Neural-network predictions for real and hypothetical materials (not simulated directly)

[ML-r²SCAN+rVV10 with HSE06 band edges] Y(0001)/MoS2 monolayer contact (remark: this method failed a lab check): n-type SBH = 0.5 eV
[ML-r²SCAN+rVV10 with HSE06 band edges] ZrC(100)/WSe2 monolayer contact (remark: this method failed a lab check): n-type SBH = 0.5 eV
[ML-r²SCAN+rVV10 with HSE06 band edges] CoSi2(111)/SnSe monolayer contact (remark: this method failed a lab check): n-type SBH = 1.0 eV
[ML-r²SCAN+rVV10 with HSE06 band edges] Zn(10-10)/GeS monolayer contact (remark: this method failed a lab check): n-type SBH = 0.9 eV